Estimated by a model fitted to DFT

4H-carborundum, pair made of a Be substitutional on Si and a Li interstitial (Be_Si–Li_i); estimated HSE06 hybrid DFT; binding energy of the complex (Fermi energy at mid-gap, positive = bound) 2.1 eV
alpha-Al2O3 (R-3c), C on O's site next to In on Al's site; ML-HSE06 hybrid DFT; binding energy of the complex (C_O^2+ + In_Al^0 -> (C_O–In_Al)^2+, positive = bound) 0.6 eV
hexagonal gallium(III) nitride, pair made of an In substitutional on Ga and an Y substitutional on Ga (In_Ga–Y_Ga); ML-estimated HSE06 hybrid DFT; binding energy of the complex (Fermi energy at the conduction band edge, positive = bound) -0.05 eV
hafnium dioxide (Pca21, no. 29), pair made of a Si substitutional on Hf and the Hf self-interstitial (Si_Hf–Hf_i); ML-HSE06 hybrid DFT; binding energy of the complex (Si_Hf^0 + Hf_i^2+ -> (Si_Hf–Hf_i)^2+, positive = bound) 2.04 eV
carbon (Fd-3m, no. 227), pair made of a substitutional Ga atom and a Be interstitial (Ga_C–Be_i); surrogate HSE06 hybrid DFT; binding energy of the complex (Fermi energy at the conduction band edge, positive = bound) 0.24 eV
diamond cubic elemental silicon (Fd-3m, no. 227), pair made of a C interstitial and a Li interstitial (C_i–Li_i); ML-estimated HSE06 hybrid DFT; binding energy of the complex (neutral defects, positive = bound) 1.34 eV
HfZrO4 (Pc), Ba on Zr's site next to In on Hf's site, an ordered alloy; ML-estimated HSE06 hybrid DFT; binding energy of the complex (Ba_Zr^+ + In_Hf^- -> (Ba_Zr–In_Hf)^0, positive = bound) 0.68 eV
monoclinic ZrO2 (P21/c), C on O's site next to Mo on Zr's site; surrogate HSE06 hybrid DFT; binding energy of the complex (C_O^2- + Mo_Zr^0 -> (C_O–Mo_Zr)^2-, positive = bound) 0.54 eV
β-gallia, pair made of antisite Ga on the O sublattice and a Ge substitutional on Ga (Ga_O–Ge_Ga); ML-HSE06 hybrid DFT; binding energy of the complex (Ga_O^0 + Ge_Ga^+ -> (Ga_O–Ge_Ga)^+, positive = bound) 0.61 eV
zincblende gallium(III) arsenide, pair made of a Be interstitial and a Cl interstitial (Be_i–Cl_i); ML-HSE06 hybrid DFT; binding energy of the complex (Fermi energy at the valence band edge, positive = bound) -0.18 eV
cubic aluminium arsenide, pair made of an Ag substitutional on Al and a F interstitial (Ag_Al–F_i); ML-estimated HSE06 hybrid DFT; binding energy of the complex (Ag_Al^2- + F_i^- -> (Ag_Al–F_i)^3-, positive = bound) -0.57 eV
bixbyite indium sesquioxide (Ia-3, no. 206), pair made of a S substitutional on O and a H interstitial (S_O–H_i); ML-HSE06 hybrid DFT; binding energy of the complex (Fermi energy at mid-gap, positive = bound) -0.33 eV